compound; functional; γ_int [J/m^2]
CdTe(001) covered by TiC; ML-r2SCAN meta-GGA; 0.86